ML-r2SCAN predicts that monoclinic Hf4PS5 (C2/m) has a predicted energy band gap of 0.00 eV.

an ML model of the study of a defect (r2SCAN, against HSE06's band edges) predicts that N substituting for O in orthorhombic lithium hafnium rhodium oxide (LiHfRhO4) (Imma) (remark: further charges may be stable) has a defect formation energy E_f (E_F at midgap, most favorable chemical potentials) of 2.93 eV.

ML-r2SCAN with HSE06 band edges gives CaMg2/4H-SiC(0001) (remark: this method failed a lab check) a Schottky barrier height for electrons of 1.21 eV.

ML-r2SCAN+rVV10 gives amorphous Al60B21Mg14Si5 oxide (remark: a learned potential made the glass) a mass density (ρ) of 2.84 g/cm^3.

ML-r2SCAN+rVV10 with HSE06 band edges predicts that CuAu(101) on a CaSe(100) substrate (remark: this method failed a lab check) has a Schottky barrier height for electrons of 1.11 eV.

ML-r2SCAN predicts that the (10-10) surface plane of trigonal intermetallic Cu2ZnAl (P3m1) has an electron work function of 4.48 eV.

ML-r2SCAN+rVV10 with HSE06 band edges gives TiN(001) on a Ti-terminated PbTiO3(100) (tetragonal perovskite type) substrate a Schottky barrier height for electrons of 0.34 eV.

ML-r2SCAN with HSE06 band edges gives Ru2B3/AlGaAs2(110) (remark: this method failed a lab check) a Schottky barrier height for electrons of 0.70 eV.

ML-r2SCAN+rVV10 predicts that the (11-1) surface of SiOF2 (P21) has an E_surf of 0.34 J m⁻².

ML-RPBE gives the (1-20) surface of W5TcAs12 (P-1) a RPBE E_ad(OH) of 0.01 eV.

ML-r2SCAN+rVV10 predicts that C9H21Si (P-1) has a m_h* of 7.2 m_0.

ML-r2SCAN gives the (010) surface plane of orthorhombic intermetallic AgAu3 (Cmmm) an E_surf of 0.96 J m⁻².

ML-r2SCAN with hybrid band edges predicts that a 4H-SiC channel with an a-Lu0.7Sn0.3O1.65 dielectric (remark: a learned potential made the glass; this method failed a lab check) has a conduction band offset (Lu0.7Sn0.3O1.65 relative to 4H-SiC) of -0.72 eV.

ML-HSE06 predicts that triclinic Ag8OS7Se8Y8 (P1) has a predicted energy band gap of 2.05 eV.

ML-r2SCAN+rVV10 gives monoclinic O8PuSrTe2 (C2/m) an electron effective mass of 8.7 m_0.

ML-HSE06 predicts that rhombohedral cesium lithium aluminum fluoride (Cs2LiAl3F12) (R-3m) has a high-frequency dielectric constant ε_∞ of 2.02.

ML-r2SCAN with HSE06's shift predicts that amorphous B45Fe28Hf27 oxide (remark: a learned potential made the glass; this method failed a lab check) has a predicted optical band gap E_g from the Tauc plot of 4.44 eV.

ML-r2SCAN gives NbPd2Au (I-4m2) an incompressibility of 208 GPa.

ML-r2SCAN+rVV10 with HSE06 band edges gives interstitial Te in Ag3SnTe3 (P21/c) (in the growth that favours it most) (remark: further charges may be stable) a defect formation energy at mid-gap of 1.02 eV.

ML-r2SCAN gives tetragonal intermetallic TaPd12Sn3 (P4/mmm) a ħω_p of 2.27 eV.

ML-RPBE predicts that the (0001) surface plane of hexagonal intermetallic PtSn (P6/mmm) has a RPBE-calculated chlorine adsorption energy ΔE_Cl* of -0.51 eV.

ML-r2SCAN gives the V–Te exchange defect in rhombohedral scandium vanadium telluride (Sc2VTe5) (R-3m) (charge: 0) a total energy change on exchanging the positions of two nearby atoms of 3.34 eV.

ML-HSE06 gives Sr4Ta2O9 (P63/m) a low-frequency dielectric constant of 13.4.

ML-r2SCAN with HSE06's shift gives melt-quenched amorphous Se-Si-Sb-Ga (26 at.% Si, 24 at.% Sb and 14 at.% Ga, balance Se) (remark: a learned potential made the glass; this method failed a lab check) a predicted optical band gap E_g from the Tauc plot of 0.87 eV.

ML-r2SCAN predicts that the (001) surface of Ce3TiO8 (P-1) has an E_surf of 0.86 J m⁻².

ML-r2SCAN+rVV10 gives monoclinic Ge3O4 (P21/c) an isotopically pure average lattice thermal conductivity at 300 K (r2SCAN, BTE) of 12.4 W/mK.

ML-r2SCAN predicts that monoclinic intermetallic Pd8Pt2Zn (C2/m) has an electrical resistivity at 300 K of 25.0 μΩ-cm.

ML-r2SCAN+rVV10 predicts that amorphous Ge32Se48S20 (remark: a learned potential made the glass) has a mass density (ρ) of 3.70 g/cm^3.

ML-r2SCAN gives hexagonal intermetallic Hf6MoBi2 (P-62m) a ħω_p of 2.19 eV.

ML-r2SCAN gives tetragonal sodium ruthenium fluoride (NaRuF4) (I4/mcm) (temp. 300 K) a phonon thermal conductivity of the isotopically pure crystal of 2.54 W/mK.

ML-r2SCAN+rVV10 predicts that the NaTa2Se4 homobilayer (remark: this method failed a lab check) has a work of separation W_sep of 0.373 J m⁻².

ML-r2SCAN gives hexagonal lanthanum manganese nitride (La2MnN3) (P-62m) a ħω_p of 1.70 eV.